Properties predicted by machine learning for possibly hypothetical materials (not simulated directly).

Au4MgK2S4 (Ibam, no. 72)
functional: ML-r2SCAN meta-GGA
refraction index: 2.3

RuCuZnCa (P2/c)
functional: ML-r2SCAN meta-GGA
hydrostatic bulk modulus: 78 GPa